Estimates for ideal, clean interfaces

film of Fm-3m Co2FeAl(100) on Pnnm InS(100); surrogate r2SCAN+rVV10 (remark: this method failed a lab check: work of separation); separation work: 2.3 J m-2
film of Cmcm LaRh(001) on P6_3mc CdBr2(0001); surrogate r2SCAN+rVV10 (remark: this method failed a lab check: work of separation); separation work: 0.7 J m-2
film of P6_3/mmc Ti(10-10) on Fm-3m PbTe(100); surrogate r2SCAN+rVV10 (remark: this method failed a lab check: work of separation); separation work: 2.2 J m-2
P63/m Nb3S4(11-20) on Pnnm CaBr2(010); surrogate r2SCAN+rVV10 (remark: this method failed a lab check: work of separation); separation work: 0.6 J m-2
Cd(0001)–Si-terminated FeSi-structured CoSi(111) interface; surrogate r2SCAN+rVV10 (remark: this method has passed no lab check, and failed one on pairs that react); ideal work of separation (W_sep): 1.9 J m-2
film of P6_3/mmc CuS(0001) on I-42d CuGaS2(101); surrogate r2SCAN+rVV10 (remark: this method failed a lab check: work of separation); separation work: 1 J m-2
P42/mnm CrO2(100) on I4/mmm Ba2ZnN2(110); surrogate r2SCAN+rVV10 (remark: this method failed a lab check: work of separation); separation work: 1.3 J m-2
film of Pm-3m HoRh(111) on P4mm BaTiO3(100); surrogate r2SCAN+rVV10 (remark: this method failed a lab check: work of separation); separation work: 2.6 J m-2
film of Cmcm Fe3Al2Si4(010) on P4mm BaTiO3(110); surrogate r2SCAN+rVV10 (remark: this method failed a lab check: work of separation); separation work: 2 J m-2
film of Im-3m Fe(110) on Cmc2_1 BaZnF4(010); surrogate r2SCAN+rVV10 (remark: this method failed a lab check: work of separation); separation work: 0.6 J m-2
C2/m NbSb2(20-1) on Fd-3m Bi2Ru2O7(100); surrogate r2SCAN+rVV10; separation work: 1.3 J m-2
film of I4_1/amd ScPO4(110) on C2/m Zn2V2O7(110); surrogate r2SCAN+rVV10; separation work: 0.7 J m-2